Surrogate-model predictions

crystal, symmetry, system, functional, migration barrier [eV]
CaF2 (calcium fluoride), "Fm-3m, cubic", "vacancy-assisted diffusion of substitutional Be on Ca sites, fluorite-type, doubly negative", estimated DFT (r2SCAN), 1.25
GeO2, P3121, "I migration by the vacancy mechanism, α-quartz, on O's site, paired with a vacancy of O, charge +1", ML-predicted DFT (r2SCAN), 3.51
InP, F-43m, "Ni migration by the interstitial mechanism, zinc-blende, charge 0", surrogate hybrid DFT (HSE06), 0.74
ZrO2 (zirconium dioxide), "P42/nmc, tetragonal", "vacancy-assisted diffusion of substitutional N on O sites, tetragonal, singly negative", estimated DFT (r2SCAN), 2.31